Rough figures, taken from calculations and perturbed at random.

Approximate HSE06 + spin-orbit coupling predicts the conduction band discontinuity ΔE_c (positive if higher in the second layer) for the In0.9375Al0.0625As0.5P0.5/In0.8125Al0.0625Ga0.125As0.5P0.5 interface, coherently strained to (001)-oriented InP to be -0.17 eV.
The entry for Fe migration by the interstitial mechanism in YF3 (Pnma, orthorhombic, charge 0, unpaired electrons: 2) (remark: The lowest form's or the saddle's largest moves, in the smaller cell and then in HSE06, add up to over 0.8 Å, so HSE06's value is less sure) records the approximate DFT-r2SCAN activation barrier for 3D migration (upper bound) as 1.56 eV.
Within approximate DFT-HSE06, the migration barrier along [0 0 1] for platinum hopping between interstitial positions in α-quartz SiO2 (charge state 0) comes to about 0.43 eV.
The short answer is that the approximate DFT-HSE06 E_m (3D) for silver hopping between interstitial positions in diamond-cubic Si (charge state +1) is about 0.35 eV.
Applied to the SiGe (Ge content 65.625%)/SiGe (Ge content 40.625%) interface, coherently strained to (110)-oriented Si0.5Ge0.5, approximate HSE06 + spin-orbit coupling gives the conduction band discontinuity ΔE_c (positive if higher in the second layer) as 0.10 eV.
Q: What is the approximate DFT-r2SCAN migration energy barrier E_mig (for transport at least along [1 0 0]) for B migration by the interstitial mechanism in NiSi2 (Fm-3m, fluorite-type)? A: about 0.11 eV.
The E_c − ε(0/-) for Y_Hf in orthorhombic HfO2 (Pca21, no. 29), according to approximate DFT-HSE06, is 5.2 eV.
Approximate DFT-HSE06 puts the binding energy (neutral defects, > 0 is attractive) for the H_i-Al_Ti complex in tetragonal SrTiO3 (I4/mcm, no. 140) (remark: sensitive to the host's soft mode; the perfect host can distort, which the reference lacks) at about 2.98 eV.
With the approximate DFT-r2SCAN functional, the diffusivity activation energy E_A for diffusion of copper-site titanium via copper vacancies in fcc Cu works out to 1.53 eV.
Property: ε(3-/4-) − E_v; system: the Vac_Zr-W_Hf complex in monoclinic ordered Hf0.5Zr0.5O2 (Pc, no. 7, modeled as an ordered alloy) (remark: a level of W_Hf–v_Zr may be missing); approximate PBE0 value: about 4.80 eV.
For a system consisting of Al on Zr's site next to Ga on Zr's site in monoclinic ZrO2 (P21/c), the approximate DFT-HSE06 E_c − ε(0/2-) is 3.52 eV.
Method: approximate DFT-HSE06; property: migration barrier along [0 0 1]; structure: hydrogen hopping between interstitial positions in β-Si3N4 (charge state +1); value: 1.45 eV.
Within approximate HSE06 + spin-orbit coupling, the conduction band discontinuity ΔE_c (positive if higher in the second layer) for the indium arsenide/In0.9375Al0.0625As0.5P0.5 interface, coherently strained to (001)-oriented InAs comes to 0.19 eV.
